{"formula": "Ge19S32Sb8Te41 glass", "xc": "ML-r²SCAN with HSE06's shift", "remark": "a learned potential made the glass; this method failed a lab check", "estimated Tauc bandgap E_g [eV]": 0.9}